A fitted model's guesses for materials that may not exist.

Task: estimate the ML model of a dielectric-dependent hybrid + SOC result for K0.5Ag0.5NbO3/PbTi0.25Ge0.75O3 on NdGaO3(001) (remark: this method failed a lab check).
Answer: valence band offset of the first layer with respect to the second layer -0.36 eV